Surrogate-model predictions

crystal & functional & remark & work of separation [J/m²] \\
\hline
hexagonal ZrTe (11$\bar{2}$0) on top of cubic AuZn (111) & ML-r2SCAN+rVV10 & - & 1.7 \\
cubic MgCu$_{2}$ (110) on top of cubic NaBr (100) & ML-r2SCAN+rVV10 & this method failed a lab check: work of separation & 0.6 \\
Fm-3m HgF2(110) on Pmc21 InGaN2(100) [wurtzite (11-20)] & ML-r2SCAN+rVV10 & - & 1.8 \\
orthorhombic Pd$_{3}$Te$_{2}$ (110) on top of tetragonal IrO$_{2}$ (110) & ML-r2SCAN+rVV10 & - & 1.9 \\